These calculated values have been blurred a little, so none is exact.

At the approximate r²SCAN+rVV10 with HSE06 band edges level, the CBO (film relative to the substrate) for the K2NiF4-type Ba$_2$ZrS$_4$(001)/orthorhombic dicalcium silicide (001) interface is about -0.87 eV.
Approximate PBE0 | Ca on Ga's site next to Mg on Ga's site in β-Ga2O3 (C2/m) (remark: the host may rearrange around Ca_Ga–Mg_Ga(+1)) | (+/0) donor level above the valence band | about 1.42 eV
When the interface between AlAs and the GaAs(001) substrate is treated with approximate HSE06, the CBO (AlAs relative to GaAs) is 0.4 eV.
If approximate HSE06 is used for an antimony–nickel defect pair ($\mathrm{Sb_{Si}}$–$\mathrm{Ni_{i}}$) in Si, the resulting association energy (Fermi energy at the valence band edge, energy cost of separating the pair) is -0.33 eV.
For the segregation energy per point defect for the C-segregated Σ3(112) Mo GB (3-fold cell, interstitial site 2), the approximate r²SCAN (VASP, on a learned potential's structure, cutoff ev: 450, mesh ang: 32, semicore: True) value is about -1.39 eV.
For the migration energy (E$_m$) for three-dimensional transport of Ru migration by the interstitial mechanism in LiTaO3 (R3c, rhombohedral, charge +4, unpaired electrons: 2) (remark: In r2SCAN the search met a form with two or more host atoms on other elements' sites, 1.9 eV under the path's top), approximate HSE06 yields about 2.94 eV.
The short answer is that the approximate r²SCAN (Ansatz, on a learned potential's structure, grain ang: 16, mesh ang: 32, relaxed ang: 10) segregation energy per point defect for a (10-11) grain boundary in Ru with O in hole 1, in a 2-fold cell is about -0.6 eV.
For a germanium–silicon defect pair (GeAl–SiAl) in AlN, the approximate HSE06 metastable (+/0) donor level below the conduction band is 1.83 eV.
Based on approximate HSE06 + spin-orbit coupling, the shift in the Schottky barrier for electrons for the boron dopant replacing silicon at film site 3, next to 2 Ti and 4 Si atoms, in sample 3 of an amorphous Ti$_{0.33}$Si$_{0.67}$ contact to silicon is estimated at 0.06 eV.
The approximate r²SCAN (VASP, relaxed) value of the ΔE$_{seg}$ (bulk reference) for the sulfur dopant replacing silicon at film site 5, next to 6 Ti and 2 Si atoms, in sample 6 of an amorphous Ti$_{0.50}$Si$_{0.50}$ contact to silicon is about -2.86 eV.
